Compound & Space group & Theory & Result \\
\hline
tetragonal Ni2ZnSi3 & I4/mcm & ML-r2SCAN & L* 75.0 \\
rhombohedral HgIn4P4Se & R3m & ML-r²SCAN+rVV10 and r²SCAN & longitudinal piezoelectric d constant maximised over direction 2.9 pC/N \\
triclinic MnH24C30N3Cl3 & P-1 & ML-r2SCAN & Eg (r2SCAN, no SOC) 1.40 eV \\
tetragonal Zr3CuBi2 & P4/mmm & ML-r2SCAN & Poisson's ratio σ 0.303 \\